{"formula": "Pt4GaSi3", "sg": "Pm", "xc": "ML-r²SCAN", "ε_2^inter(0.75 eV)": 13}
{"formula": "Ca3In2Pd4", "sg": "C2/m", "xc": "ML-r²SCAN", "ε_2^inter(0.75 eV)": 40}
{"formula": "OSi4V", "sg": "R-3m", "xc": "ML-r²SCAN", "ε_2^inter(0.75 eV)": 12}
{"formula": "Ho2NiSi", "sg": "Amm2", "xc": "ML-r²SCAN", "ε_2^inter(0.75 eV)": 37}
{"formula": "CuLaMg", "sg": "Imma", "xc": "ML-r²SCAN", "ε_2^inter(0.75 eV)": 57}
{"formula": "La2Rh4GaP3", "sg": "P-4m2", "xc": "ML-r²SCAN", "ε_2^inter(0.75 eV)": 36}
{"formula": "NbRh6Zn5", "sg": "Cmmm", "xc": "ML-r²SCAN", "ε_2^inter(0.75 eV)": 37}
{"formula": "BaRh2", "sg": "Fd-3m", "xc": "ML-r²SCAN", "ε_2^inter(0.75 eV)": 41}